Estimated by a model fitted to DFT

* P4mm BaTiO$_{3}$(210) on a Pnnm InS(010) substrate: surrogate r²SCAN+rVV10 ideal work of separation 1.18 J/m2
* Fm$\bar{3}$m Pd(100) on a F$\bar{4}$3m BeTe(100) substrate: surrogate r²SCAN+rVV10 (remark: this method failed a lab check: work of separation) ideal work of separation 2.8 J/m2
* P-421c Pd4S(100) on Im-3m Nb(110): surrogate r²SCAN+rVV10 ideal work of separation 4.49 J/m2
* P6$_{3}$/mmc Be(0001) on a P$\bar{3}$m1 CaMg$_{2}$Sb$_{2}$(0001) substrate: surrogate r²SCAN+rVV10 (remark: this method failed a lab check: work of separation) ideal work of separation 0.99 J/m2
* Fm-3m PtIn2(111) on P4/mbm Hf3Ge2(111): surrogate r²SCAN+rVV10 ideal work of separation 2.51 J/m2
* R$\bar{3}$c NaNO$_{3}$(10$\bar{1}$1) on a Fm$\bar{3}$m KF(100) substrate: surrogate r²SCAN+rVV10 ideal work of separation 0.33 J/m2
* P6/mmm NdGa2(10-12) on I4/mcm Zr2Si(211): surrogate r²SCAN+rVV10 ideal work of separation 2.69 J/m2
* Fm-3m Pd(111) on P6/mmm FeSn(0001): surrogate r²SCAN+rVV10 ideal work of separation 4.27 J/m2